Machine-learning estimates, not calculations

Formula  Theory  Remark  Work of separation W_sep [J m⁻²]
fcc rhodium(111)/cubic gallium phosphide (111)B interface  ML-estimated r²SCAN+rVV10  this method failed a lab check: work of separation  3.44
Fd-3m SrPd2(100) on I4/mmm TiGa3(001)  ML-estimated r²SCAN+rVV10  -  2.86
orthorhombic yttrium monosilicide (010)/trigonal BaMg2P2(0001) interface  ML-estimated r²SCAN+rVV10  this method failed a lab check: work of separation  1.46
Fm-3m Rh2P(110) on Fm-3m Rh(110)  ML-estimated r²SCAN+rVV10  -  4.19
orthorhombic Li2PdO2(001)/orthorhombic SrCaSi(101) interface  ML-estimated r²SCAN+rVV10  -  1.21
CsCl-type thorium monotelluride (100)/face-centered cubic silver(100) interface  ML-estimated r²SCAN+rVV10  -  2.53
trigonal discandium carbide (0001)/tetragonal pentatantalum trisilicide (110) interface  ML-estimated r²SCAN+rVV10  -  3.01
tetragonal pentatantalum trisilicide (110)/orthorhombic dimolybdenum carbide (010) interface  ML-estimated r²SCAN+rVV10  -  5.8
Be(0001) on NiSi(011) (MnP structure)  ML-estimated r²SCAN+rVV10  this method has passed no lab check, and failed one on pairs that react  2.72
hexagonal Ru2B3(10-12)/hexagonal cobalt(10-11) interface  ML-estimated r²SCAN+rVV10  -  4.36
anti-ThCr2Si2-type Gd2BiO2(001)/tetragonal TiGa3(001) interface  ML-estimated r²SCAN+rVV10  -  2.51
P-43m Cu3NbSe4(100) on I-42d CaGeN2(001)  ML-estimated r²SCAN+rVV10  -  1.08